Machine-learning estimates, not calculations

At the ML-predicted r2SCAN+rVV10 level, IrO2(110) [P42/mnm] with an Ir(111) [Fm-3m] overlayer shows a work of separation of 2.47 J/m².